1. hexagonal ErMgTaCu<sub>5</sub> (P-62m, #189): ML-r²SCAN C13 78 GPa
2. Ta4Cr3Pd (Pm): ML-r²SCAN C13 142 GPa
3. orthorhombic Sc<sub>29</sub>Cu<sub>4</sub>Pb<sub>7</sub>Se<sub>4</sub>S<sub>7</sub>N<sub>14</sub> (Cmm2, #35): ML-r²SCAN C13 57 GPa
4. orthorhombic Ba<sub>3</sub>N<sub>2</sub>GeSi (Imm2, #44): ML-r²SCAN C13 31 GPa
5. monoclinic Sc<sub>8</sub>CoMg<sub>2</sub> (P2/m, #10): ML-r²SCAN C13 33 GPa
6. ScMg14Ag (C2): ML-r²SCAN C13 24 GPa
7. orthorhombic GdAs (Pnma, #62): ML-r²SCAN C13 45 GPa
8. monoclinic Zr<sub>2</sub>CoZnN<sub>4</sub> (Pm, #6): ML-r²SCAN C13 113 GPa
9. monoclinic Y<sub>4</sub>Sc<sub>3</sub>S<sub>8</sub> (C2/m, #12): ML-r²SCAN C13 53 GPa
10. orthorhombic SrRuC<sub>2</sub> (Cmcm, #63): ML-r²SCAN C13 73 GPa
11. tetragonal CeOs<sub>2</sub>Si<sub>2</sub> (I4/mmm, #139): ML-r²SCAN C13 94 GPa
12. triclinic Pd<sub>2</sub>Au<sub>3</sub>Sb<sub>2</sub> (P-1, #2): ML-r²SCAN C13 95 GPa
13. trigonal Sc<sub>9</sub>Cu<sub>6</sub>Ni<sub>5</sub>Pt<sub>2</sub>O<sub>3</sub> (P-3m1, #164): ML-r²SCAN C13 94 GPa
14. hexagonal CaPtSi<sub>2</sub> (P-6m2, #187): ML-r²SCAN C13 65 GPa
15. tetragonal ScHfRuGa (P4mm, #99): ML-r²SCAN C13 94 GPa
16. tetragonal CdCrWO<sub>6</sub> (P4<sub>2</sub>nm, #102): ML-r2SCAN+U C13 144 GPa
17. tetragonal In<sub>2</sub>NP (I-42d, #122): ML-r2SCAN+rVV10 and r2SCAN C13 79 GPa
18. Ti2Ta2MoC5 (R3m): ML-r²SCAN C13 169 GPa
19. orthorhombic La<sub>2</sub>Ni<sub>2</sub>Zn (Cmmm, #65): ML-r²SCAN C13 54 GPa
20. SrAcGa3O7 (Cmm2): ML-r²SCAN C13 73 GPa
21. Ca2Au3Ga4Al (P-4m2): ML-r²SCAN C13 75 GPa
22. trigonal Ti<sub>6</sub>Ni<sub>2</sub>AgIr<sub>3</sub> (P3m1, #156): ML-r²SCAN C13 131 GPa
23. orthorhombic Nd<sub>3</sub>Pd<sub>7</sub>Bi<sub>2</sub> (Cmmm, #65): ML-r²SCAN C13 82 GPa
24. orthorhombic Sc<sub>2</sub>MnCuPd<sub>4</sub> (Amm2, #38): ML-r²SCAN C13 102 GPa
25. Mg2HfF3 (R32): ML-r²SCAN C13 43 GPa
26. monoclinic Na<sub>2</sub>CuCoO<sub>4</sub> (P2/m, #10): ML-r2SCAN+U C13 63 GPa
27. hexagonal Mg<sub>4</sub>PdSiGe<sub>2</sub> (P-6m2, #187): ML-r²SCAN C13 32 GPa
28. Zr2GaIr (P42mc): ML-r²SCAN C13 112 GPa
29. rhombohedral MgBi(CuO<sub>3</sub>)<sub>2</sub> (R-3, #148): ML-r²SCAN C13 86 GPa
30. Tb3ZnNi4As8 (P-1): ML-r²SCAN C13 76 GPa
31. rhombohedral Eu<sub>2</sub>Cu<sub>6</sub>WS<sub>2</sub>O<sub>7</sub> (R-3m, #166): ML-r²SCAN C13 65 GPa
32. tetragonal Hg<sub>4</sub>SiO<sub>4</sub> (P-42<sub>1</sub>c, #114): ML-r²SCAN C13 44 GPa